# Approximate values from a learned model for real and hypothetical materials (not simulated directly)

Calculations on ZnCrF$_{6}$(100) surface (#33) with ML-r2SCAN+U+rVV10 yield an IP of 8.94 eV.
Calculations on Gd$_{3}$Sc$_{2}$Al$_{3}$O$_{12}$(110) surface (#230) with ML-r2SCAN meta-GGA yield an IP of 5.53 eV.
Calculations on the (100) surface of Ag2ReBr6 (C2/m) with ML-r2SCAN+rVV10 yield an IP of 6.18 eV.
Calculations on C$_{14}$H$_{15}$N$_{3}$O$_{5}$S$_{2}$(1$\bar{1}$1) surface (#1) with ML-r2SCAN+rVV10 yield an IP of 5.69 eV.
With ML-r2SCAN+rVV10, we obtain for Tl$_{2}$ZnBr$_{4}$(210) surface (#62) an IP of 6.62 eV.
Calculations on ordered Si$_{0.5}$Sn$_{0.5}$O$_{2}$(110) surface (#15) with ML-r2SCAN meta-GGA yield an IP of 7.70 eV.
Calculations on the (120) surface of ZnSnN2 (Pna21) with ML-r2SCAN+rVV10 yield an IP of 5.35 eV.
Calculations on Ti$_{2}$Ni$_{2}$GaSb(101) surface (#122) with ML-r2SCAN+rVV10 yield an IP of 4.29 eV.